According to ML-r2SCAN with HSE06 band edges, the O<sub>i</sub> defect in triclinic Ca<sub>5</sub>O<sub>11</sub>Ti<sub>3</sub> in P-1 (remark: further charges may be stable) has a transition level ε(0/-) measured down from the CBM of 2.31 eV. According to ML-HSE06, S on F's site in LiAsF6 in R-3 (remark: further charges may be stable) has a transition level ε(0/-) measured down from the CBM of 2.38 eV. According to ML-HSE06, the Mg<sub>Ga</sub> defect in monoclinic Cu<sub>2</sub>Ga<sub>2</sub>SSe<sub>3</sub> in C2 (remark: further charges may be stable) has a transition level ε(0/-) measured down from the CBM of 1.53 eV. According to ML-r2SCAN+rVV10 with HSE06 band edges, the Th<sub>Mg</sub> defect in orthorhombic As<sub>2</sub>MgSr<sub>2</sub> in Cmc2<sub>1</sub> (remark: further charges may be stable) has a transition level ε(0/-) measured down from the CBM of 0.01 eV. According to ML-r2SCAN with HSE06 band edges, Mg on Lu's site in LuTaO4 in C2/c (remark: further charges may be stable) has a transition level ε(0/-) measured down from the CBM of 4.87 eV. According to ML-r2SCAN with HSE06 band edges, the Li<sub>Cu</sub> defect in trigonal CuTe<sub>2</sub>Y in P3m1 (remark: further charges may be stable) has a transition level ε(0/-) measured down from the CBM of 0.20 eV. According to ML-HSE06, the P<sub>i</sub> defect in tetragonal CuGe<sub>2</sub>InP<sub>4</sub> in I-4 (remark: further charges may be stable) has a transition level ε(0/-) measured down from the CBM of 0.49 eV. At the ML-DD-RSH-CAM level, the Tb<sub>Sr</sub> defect in monoclinic Ca<sub>5</sub>O<sub>6</sub>Sr in C2/m (remark: further charges may be stable; 4f levels left out) shows a transition level ε(0/-) measured down from the CBM of 0.26 eV. According to ML-DD-RSH-CAM, F on S's site in SiS2 in P21/c (remark: further charges may be stable) has a transition level ε(0/-) measured down from the CBM of 1.47 eV. At the ML-r2SCAN with HSE06 band edges level, the Al<sub>Ge</sub> defect in monoclinic Ag<sub>4</sub>Ge<sub>2</sub>HgS<sub>7</sub> in Cc (remark: further charges may be stable) shows a transition level ε(0/-) measured down from the CBM of 1.53 eV. According to ML-HSE06, Li on Mg's site in MgO in Fm-3m (remark: further charges may be stable) has a transition level ε(0/-) measured down from the CBM of 5.77 eV. According to ML-r2SCAN with HSE06 band edges, the Si<sub>V</sub> defect in monoclinic O<sub>6</sub>SrV<sub>2</sub> in C2/m (remark: further charges may be stable) has a transition level ε(0/-) measured down from the CBM of 2.44 eV.